Neural-network predictions for possibly hypothetical materials

* rhombohedral Mg2BO3Cl in R-3c: ML-r²SCAN density of states effective mass of holes 9.0 m₀
* orthorhombic EuK4P2S8 in Ibam: ML-r2SCAN+rVV10 density of states effective mass of holes 20.3 m₀
* monoclinic UCa3Te6 in P2_1/c: ML-r²SCAN density of states effective mass of holes 2.01 m₀
* triclinic Cr3MgY4O12 in P-1: ML-r2SCAN+U+rVV10 density of states effective mass of holes 5.9 m₀
* GeSeS in P21/c: ML-r2SCAN+rVV10 density of states effective mass of holes 2.49 m₀
* rhombohedral AuBiSe2 in R-3m: ML-r2SCAN+rVV10 density of states effective mass of holes 3.10 m₀
* CaLa2HfO6 in R-3: ML-r²SCAN density of states effective mass of holes 3.42 m₀
* monoclinic Ag2Er2O7B2 in P2_1/c: ML-r²SCAN density of states effective mass of holes 9.0 m₀
* C12H9F3N2Pb in P-1: ML-r2SCAN+rVV10 density of states effective mass of holes 6.9 m₀
* monoclinic PuNaH2Cl8 in C2: ML-r2SCAN+rVV10 density of states effective mass of holes 7.6 m₀
* hexagonal ZnSr3Sb2O9 in P6_3/mmc: ML-r²SCAN density of states effective mass of holes 3.76 m₀
* monoclinic ZrSr2C3Br2N6 in P2_1/c: ML-r²SCAN density of states effective mass of holes 4.6 m₀
* cubic TiKCs2F6 in Fm-3m: ML-r2SCAN+U density of states effective mass of holes 20.0 m₀
* trigonal PdCdSeO6 in P312: ML-r²SCAN density of states effective mass of holes 8.1 m₀
* orthorhombic Pu2KRb2O7 in Cmcm: ML-r2SCAN+U density of states effective mass of holes 3.79 m₀
* monoclinic KRb5H6 in C2/m: ML-r2SCAN+rVV10 density of states effective mass of holes 3.26 m₀
* Ba2H2S in P-3m1: ML-r²SCAN density of states effective mass of holes 1.73 m₀
* LiTlZnSe2 in C2/m: ML-r²SCAN density of states effective mass of holes 1.48 m₀
* monoclinic lithium terbium polyphosphate (LiTbP4O12) in P2_1/c: ML-r²SCAN density of states effective mass of holes 16.5 m₀
* monoclinic Ir2Tc3O10 in C2/c: ML-r2SCAN+U density of states effective mass of holes 4.6 m₀
* monoclinic ordered K0.5Na0.5InI2 in P2/m: ML-r2SCAN+rVV10 density of states effective mass of holes 1.36 m₀
* triclinic ordered SrGaSbSe0.5S2.5 in P-1: ML-r²SCAN density of states effective mass of holes 1.94 m₀
* Ru7Br16 in P21/c: ML-r2SCAN+U density of states effective mass of holes 7.6 m₀
* BiSnSe2F in P4/nmm: ML-r2SCAN+rVV10 density of states effective mass of holes 0.91 m₀
* orthorhombic C8H17Cl4N3O4Sn in Ima2: ML-r2SCAN+rVV10 density of states effective mass of holes 10.8 m₀
* tetragonal S12A7 (Sr12Al14O33) in I-4: ML-r2SCAN+rVV10 density of states effective mass of holes 15.8 m₀
* K3Bi2Cl9 in P-3m1: ML-r2SCAN+rVV10 density of states effective mass of holes 2.21 m₀
* monoclinic F5H8N2O3 in P2_1: ML-r2SCAN+rVV10 density of states effective mass of holes 19.9 m₀
* CaCrThO5 in P-1: ML-r2SCAN+U density of states effective mass of holes 5.8 m₀
* monoclinic As2H3RbS3 in P2_1/c: ML-r2SCAN+rVV10 density of states effective mass of holes 5.0 m₀
* Tl10Cd3Cl16 in I4/m: ML-r2SCAN+rVV10 density of states effective mass of holes 3.51 m₀
* orthorhombic Nb2RbF11 in Ibam: ML-r²SCAN density of states effective mass of holes 19.2 m₀